Predictions of a model fitted to DFT:

ML-HSE06 hybrid DFT gives a N substitutional on O ($\mathrm{N_{O}}$) in Al$_{4}$B$_{6}$O$_{15}$ (No. 146) (remark: further charges may be stable) an acceptor level (0/−) above E$_{v}$ of 3.24 eV.

ML-r2SCAN+rVV10 with HSE06 band edges predicts that C2/c Ta2O5(100) on R-3c Al2O3(01-12) has a valence band lineup (Ta$_{2}$O$_{5}$ measured from Al$_{2}$O$_{3}$) of 0.43 eV.